Machine-learning estimates, not calculations

HfZrO4 [Pc], La on Zr's site next to interstitial F, an ordered alloy
functional: estimated DFT-HSE06
pairing energy (energy cost of separating the pair) for (La_{Zr}–F_{i}) (q = 0) from La_{Zr} (q = 0) + F_{i} (q = 0): 1.51 eV

monoclinic hafnium oxide, complex formed by an Al dopant on a Hf site and a Fe dopant on a Hf site
functional: estimated DFT-HSE06
pairing energy (energy cost of separating the pair) for neutral defects: 0.67 eV

theta-alumina, complex formed by a Ga dopant on an Al site and interstitial Ni
functional: ML-predicted DFT-HSE06
pairing energy (energy cost of separating the pair) for (Ga_{Al}–Ni_{i}) (q = +3) from Ga_{Al} (q = 0) + Ni_{i} (q = +3): -0.03 eV

4H-silicon carbide, complex formed by the Si vacancy and interstitial Fe
functional: surrogate DFT-HSE06
remark: shallow levels aren't counted
donor level (+1/0) above Ev: 0.88 eV

silicon, complex formed by interstitial H and interstitial Li
functional: ML-estimated DFT-HSE06
pairing energy (energy cost of separating the pair) for (H_{i}–Li_{i}) (q = 0) from H_{i} (q = -1) + Li_{i} (q = +1): 1.09 eV

alpha-quartz silica [P3_221, No. 154], complex formed by a Ca dopant on a Si site and a Na dopant on a Si site
functional: ML-DFT-HSE06
remark: shallow levels aren't counted
transition level (-4/-5) below Ec: 2.58 eV

zinc oxide, I_{i} migration, q=-1
functional: estimated DFT-r2SCAN
migration barrier: 0.91 eV

tetragonal zirconia, diffusion of the Mn_{Zr}-V_{Zr} complex, q=-4
functional: ML-predicted DFT-r2SCAN
migration barrier: 2.89 eV

beta-silicon nitride [P6_3/m, No. 176], complex formed by a K dopant on a Si site and interstitial O
functional: estimated DFT-HSE06
pairing energy (energy cost of separating the pair) for (K_{Si}–O_{i}) (q = -3) from K_{Si} (q = -2) + O_{i} (q = -1): 1.23 eV

β-Ga2O3 [C2/m], C on Ga's site next to Ca on Ga's site
functional: ML-estimated DFT-HSE06
pairing energy (energy cost of separating the pair) for Fermi energy at the conduction band edge: 1.01 eV

magnesium oxide, complex formed by a Hf dopant on a Mg site and interstitial Cr
functional: surrogate DFT-HSE06
remark: shallow levels aren't counted
donor level (+1/0) above Ev: 5.68 eV

zinc-blende CdTe [F-43m], O on Te's site next to P on Te's site
functional: ML-predicted DFT-HSE06
pairing energy (energy cost of separating the pair) for neutral defects: 0.1 eV